BiMnO6SbSr (P2/c, #13) was studied in ML-r²SCAN+U, where its B_0 equals 119 GPa. Ag2NiPdS4 (P2/m) was studied in ML-r²SCAN+U, where its B_0 equals 80 GPa. Within ML-r²SCAN+rVV10 with HSE06 band edges, the Bi2Se3(0001) (R-3m)/AgCuS(100) (Cmcm) heterointerface is found to have a VBO (Bi2Se3 relative to AgCuS) of -0.73 eV. Within ML-r²SCAN with HSE06 band edges, F_{P} in Be2GeP4Si (I-4, #82) (Δμ at the growth limit of lowest defect ΔH_f) (remark: further charges may be stable) is found to have an energy of defect formation with the Fermi level at the gap centre of 2.68 eV.